Cd₂GeTiAs₄ (I4̄, no. 82), neutral cadmium vacancy, Cd-rich growth conditions | ML-r2SCAN+rVV10 | defect formation energy: 2.30 eV
Bi2CuO4 (P4/ncc), Cu migration by the vacancy mechanism, charge: 2, path: the easiest | ML-HSE06 on a learned potential's paths | activation energy for migration: 1.71 eV
Cu2CdSnS4 (I-4), Cd on Cu's site | ML-HSE06 hybrid DFT (remark: further charges may be stable) | donor level (+/0) above E_v: 1.11 eV
Au2Ti5Mo2In6 (R3m), (10-17) surface | ML-RPBE | E_ads(H) from RPBE: -0.70 eV